Predictions of a model fitted to DFT for real and hypothetical materials

When CuTeBr (P21/c) is calculated with ML-r2SCAN+rVV10, the incompressibility is 25.8 GPa.
When Nb/S site exchange in Nb21S8 (I4/m, no. 87) (charge: 0) is calculated with ML-DFT-r2SCAN, the antisite pair formation energy (nearby sites) is 2.06 eV.
We ran ML-DFT-HSE06 on Ba4Cu2NF11 (P-1) and found that its predicted energy gap is 2.24 eV.
When the Al0.5625Ga0.4375As0.1875Sb0.8125/In0.25Al0.1875Ga0.5625Sb heterojunction, pseudomorphic on GaSb(001) is calculated with ML-HSE06+SOC (remark: this method failed a lab check), the band offset CBM(second layer) − CBM(first layer) is -0.21 eV.
When TiSi21Ru24C2 (Pmma, no. 51) is calculated with ML-DFT-r2SCAN, the formation energy per atom is -0.57 eV/atom.
We ran ML-r2SCAN+rVV10 on hexagonal WS2(0001) on a hexagonal BeO(10-10) substrate (remark: this method failed a lab check) and found that its work of separation is 0.36 J/m².
We ran ML-DFT-r2SCAN on TiCu4Al15 (P4/mmm, no. 123) and found that its shear elastic modulus is 52 GPa.
We ran ML-DFT-r2SCAN on amorphous SiO2/HfO2 with an oxide layer of 75% Pb and 25% Sc (remark: a learned potential made the glass; this method failed a lab check; the HfO2 is largely crystalline) and found that its ΔVt is -0.759 V.
When orthorhombic SrZrO3(010)/trigonal SiO2(10-11), fit 2 is calculated with ML-r2SCAN+rVV10 with HSE06 band edges, the band offset VBM(film) − VBM(substrate) is 1.55 eV.
When YbIn3O6 (P2_1/c, no. 14) is calculated with ML-HSE06, on the structure from r2SCAN, the high-frequency dielectric constant (HSE06) is 4.00.
When the β-(AlxGa1−x)2O3 (x = 0.75)/β-AlGaO3 heterojunction, pseudomorphic on β-Ga2O3(001) is calculated with an ML model of a dielectric-dependent hybrid+SOC (remark: this method failed a lab check), the band offset VBM(first layer) − VBM(second layer) is -0.17 eV.
When the (110) Mg2Sn3Se5S3 surface (P2_13, no. 198) (from the bulk band edges) is calculated with ML-DFT-HSE06, the E_vac − E_VBM is 6.77 eV.
When the (40-1) Sr3Hf4Ga3Bi2N5 surface (C2/m, no. 12) is calculated with ML-DFT-r2SCAN, the specific surface energy is 0.85 J/m².
When a Rh/diamond(111) stack is calculated with ML-r2SCAN with HSE06 band edges (remark: this method failed a lab check), the n-type Schottky barrier is 4.31 eV.
We ran ML-DFT-r2SCAN on a dilute Al impurity in Ti (titanium) (P6_3/mmc, no. 194) and found that its heat of solution with respect to the pure elemental solute is -1.01 eV.
We ran ML-DFT-r2SCAN on Fe0.62Y0.16Si0.22 glass (remark: a learned potential made the glass; the modulus is about 15% above a fully relaxed glass's) and found that its elastic modulus (E) is 112 GPa.
We ran ML-DFT-r2SCAN on Ta4In2GeB (Immm) and found that its incompressibility is 155 GPa.
When a Pd2Ga/ZnO(10-10) stack is calculated with ML-DFT-r2SCAN, the specific interface energy γ_i is 1.28 J/m².
When the (001) surface of Ba2Cu(VO4)2 (C2/m) (from the bulk band edges) is calculated with ML-DFT-HSE06, the E_vac − E_VBM is 6.93 eV.
We ran ML-r2SCAN with HSE06 band edges on Ce vacancy in C2H7CeO8S (P-1) (remark: further charges may be stable) and found that its (+/0) level relative to the valence band maximum is 1.45 eV.
When amorphous Ga71Zn23Hf6 oxide is calculated with ML-r2SCAN+rVV10 (remark: a learned potential made the glass), the mass density (ρ) is 5.62 g/cc.
We ran ML-DFT-r2SCAN on SiPtGa2 (P2, no. 3) and found that its formation energy per atom is -0.41 eV/atom.
When LuOxNy glass (O:N = 41:59) is calculated with ML-DFT-r2SCAN (remark: a learned potential made the glass), the zero-frequency dielectric constant is 18.5.
When FeW2 (P21/m) is calculated with ML-DFT-r2SCAN, the incompressibility is 271 GPa.